A fitted model's guesses for materials that may not exist (not calculations):

compound  method  remark  result
Ga₂₂Ge₄Sb₂₀Te₃₈S₁₆ glass (at.%)  ML-hybrid DFT (HSE06)  a learned potential made the glass  estimated band gap excluding tail states 1.7 eV
Te₀.₇₅La₀.₁₅Al₀.₁O₁.₂₅N₀.₄₂ glass  ML-hybrid DFT (HSE06)  a learned potential made the glass  estimated energy gap including band tails 3.0 eV
As₂₆Sb₃₉Te₃₅ glass (at.%)  ML-hybrid DFT (HSE06)  a learned potential made the glass  estimated band gap excluding tail states 1.2 eV
GeO₂–MgO glass (60 mol% GeO₂, 40 mol% MgO)  ML-hybrid DFT (HSE06)  a learned potential made the glass  estimated energy gap including band tails 4.5 eV
SiO₂–La₂O₃–Al₂O₃ glass (64.9 mol% SiO₂, 23.6 mol% La₂O₃, 11.5 mol% Al₂O₃)  ML-DFT (r2SCAN)  a learned potential made the glass  estimated energy gap including band tails 4.5 eV
amorphous Si85Ti9Mg6 oxide  ML-hybrid DFT (HSE06)  a learned potential made the glass  estimated energy gap including band tails 4.7 eV
Ga₉As₇Sb₁₇Te₁₂Se₅₅ glass (at.%)  ML-r2SCAN+D3  a learned potential made the glass  estimated band gap excluding tail states 1.3 eV
La₀.₅₇Ga₀.₃₈Al₀.₀₅O₁.₁₅N₀.₂₄ glass  ML-DFT (r2SCAN)  a learned potential made the glass  estimated energy gap including band tails 2.9 eV
amorphous Si82Ta14Mg4 oxide  ML-DFT (r2SCAN)  a learned potential made the glass  estimated energy gap including band tails 4.0 eV
MgO–Sc₂O₃ glass (90.7 mol% MgO, 9.3 mol% Sc₂O₃)  ML-hybrid DFT (HSE06)  a learned potential made the glass  estimated energy gap including band tails 4.5 eV
Ge₂₁Te₇₉ glass (at.%)  ML-r2SCAN+D3  a learned potential made the glass  estimated band gap excluding tail states 0.9 eV
SiO₂–Ta₂O₅ glass (90.7 mol% SiO₂, 9.3 mol% Ta₂O₅)  ML-DFT (r2SCAN)  a learned potential made the glass  estimated energy gap including band tails 4.4 eV
Al₀.₆₂Ge₀.₃₈O₁.₅₂N₀.₁₁ glass  ML-hybrid DFT (HSE06)  a learned potential made the glass  estimated energy gap including band tails 4.3 eV
Ge₅Si₉As₁₇Te₂₀Se₄₉ glass (at.%)  ML-hybrid DFT (HSE06)  a learned potential made the glass  estimated band gap excluding tail states 2.0 eV
amorphous Al40As29Ta21Y10 oxide  ML-DFT (r2SCAN)  a learned potential made the glass  estimated energy gap including band tails 3.8 eV
amorphous Si50Al46Ti4 oxide  ML-hybrid DFT (HSE06)  a learned potential made the glass  estimated energy gap including band tails 4.7 eV